ML estimates for possibly hypothetical materials:

ZrTiS<sub>4</sub> bilayer by ML-r2SCAN+rVV10 (remark: this method failed a lab check) → interlayer separation energy 0.296 J/m2
YTe<sub>3</sub> bilayer by ML-r2SCAN+rVV10 (remark: this method failed a lab check) → interlayer separation energy 0.380 J/m2
ScHCl bilayer by ML-r2SCAN+rVV10 (remark: this method failed a lab check) → interlayer separation energy 0.232 J/m2
bilayer La2I5 by ML-r2SCAN+rVV10 (remark: this method failed a lab check) → interlayer separation energy 0.222 J/m2
(IO)<sub>2</sub>SeO<sub>4</sub> bilayer by ML-r2SCAN+rVV10 (remark: this method failed a lab check) → interlayer separation energy 0.385 J/m2
LuTe<sub>3</sub> bilayer by ML-r2SCAN+rVV10 (remark: this method failed a lab check) → interlayer separation energy 0.391 J/m2
ZrTiTe<sub>4</sub> bilayer by ML-r2SCAN+rVV10 (remark: this method failed a lab check) → interlayer separation energy 0.343 J/m2
VSiTe<sub>3</sub> bilayer by ML-r2SCAN+rVV10 (remark: this method failed a lab check) → interlayer separation energy 0.290 J/m2
TaFeTe<sub>3</sub> bilayer by ML-r2SCAN+rVV10 (remark: this method failed a lab check) → interlayer separation energy 0.334 J/m2
PdPTe<sub>3</sub> bilayer by ML-r2SCAN+rVV10 (remark: this method failed a lab check) → interlayer separation energy 0.364 J/m2
bilayer InSe by ML-r2SCAN+rVV10 (remark: this method failed a lab check) → interlayer separation energy 0.240 J/m2
bilayer TaNi2S2 by ML-r2SCAN+rVV10 (remark: this method failed a lab check) → interlayer separation energy 0.379 J/m2
bilayer NbTe2I2 by ML-r2SCAN+rVV10 (remark: this method failed a lab check) → interlayer separation energy 0.238 J/m2
ZrSe bilayer by ML-r2SCAN+rVV10 (remark: this method failed a lab check) → interlayer separation energy 0.483 J/m2
ZnTeO<sub>3</sub>(H<sub>2</sub>O) bilayer by ML-r2SCAN+rVV10 (remark: this method failed a lab check) → interlayer separation energy 0.382 J/m2
AcSe<sub>3</sub> bilayer by ML-r2SCAN+rVV10 (remark: this method failed a lab check) → interlayer separation energy 0.324 J/m2
AlO(OH) bilayer by ML-r2SCAN+rVV10 (remark: this method failed a lab check) → interlayer separation energy 0.931 J/m2
bilayer ZrTiSe4 by ML-r2SCAN+rVV10 (remark: this method failed a lab check) → interlayer separation energy 0.310 J/m2
Nb<sub>3</sub>Sb<sub>8</sub> bilayer by ML-r2SCAN+rVV10 (remark: this method failed a lab check) → interlayer separation energy 0.423 J/m2
TaCo<sub>2</sub>TeSe bilayer by ML-r2SCAN+rVV10 (remark: this method failed a lab check) → interlayer separation energy 0.371 J/m2
bilayer NbIrTe4 by ML-r2SCAN+rVV10 (remark: this method failed a lab check) → interlayer separation energy 0.364 J/m2
bilayer ScCl3 by ML-r2SCAN+rVV10 (remark: this method failed a lab check) → interlayer separation energy 0.162 J/m2
In<sub>2</sub>S<sub>5</sub> bilayer by ML-r2SCAN+rVV10 (remark: this method failed a lab check) → interlayer separation energy 0.380 J/m2
bilayer Nb2PdTe6 by ML-r2SCAN+rVV10 (remark: this method failed a lab check) → interlayer separation energy 0.360 J/m2
bilayer V2Se3 by ML-r2SCAN+rVV10 (remark: this method failed a lab check) → interlayer separation energy 0.344 J/m2
YBr<sub>3</sub> bilayer by ML-r2SCAN+rVV10 (remark: this method failed a lab check) → interlayer separation energy 0.160 J/m2
CoPtSe<sub>4</sub> bilayer by ML-r2SCAN+rVV10 (remark: this method failed a lab check) → interlayer separation energy 0.615 J/m2
LuAgP<sub>2</sub>Se<sub>6</sub> bilayer by ML-r2SCAN+rVV10 (remark: this method failed a lab check) → interlayer separation energy 0.256 J/m2
Th<sub>2</sub>AsTe<sub>2</sub> bilayer by ML-r2SCAN+rVV10 (remark: this method failed a lab check) → interlayer separation energy 0.271 J/m2
CrGeTe<sub>3</sub> bilayer by ML-r2SCAN+rVV10 (remark: this method failed a lab check) → interlayer separation energy 0.286 J/m2
PtTeSe bilayer by ML-r2SCAN+rVV10 (remark: this method failed a lab check) → interlayer separation energy 0.387 J/m2
SiBi bilayer by ML-r2SCAN+rVV10 (remark: this method failed a lab check) → interlayer separation energy 0.315 J/m2